Estimates, from a fitted model

ML-estimated band gap [electron-volts]
Sn0.95Ge0.05Se2: 1.20
cesium bismuth telluride CsBiTe2: 0.54
RbInTe2: 1.88
Ga4Nd3SbO12: 4.19
chromium tin oxide Cr2Sn3O12: 2.36
GaAs0.62P0.38 [F-43m, #216]: 1.87
nickel zinc oxide Ni0.05Zn0.95O [Fm-3m, #225]: 3.58
gallium phosphide Ga6P: 0.94
HgEu3H3O4: 1.83
vanadium copper sulfide V2CuS6: 0.56
iron palladium vanadium sulfide FePdVS6: 0.83
KHo2Ag3Te5: 1.25
HgK6Te3IBr18: 2.01
sodium tin sulfide Na2Sn2S5: 2.19
CuGeS2: 1.86
potassium sodium yttrium bromide K2NaYBr6 [Fm-3m, #225]: 5.18
Lu2Se0.9Te0.1O2: 3.05
Er0.7LaS6Y2.3 [P21/m, #11]: 2.21
La2Zn0.94Mg0.06IrO6: 0.81
K3Ge7S20Co3: 2.37
RbGaBr4: 4.54
Gd1.9Ho0.1Ti2S2O5: 1.85
Sb2Mg: 1.01
barium silver fluoride BaAgF3: 4.38